Neural-network predictions:

orthorhombic In2SrS4 (space group Cmcm) | ML-HSE06+D3 | E_f: -1.17 eV/atom
WNb3C4 (space group Cmmm) | ML-GGA-PBEsol | E_f: -0.44 eV/atom